Properties predicted by machine learning for real and hypothetical materials

ML-r2SCAN run on Pr4Y2Co3Ge6 in C2/m finished: ratio of bulk modulus to shear modulus = 1.58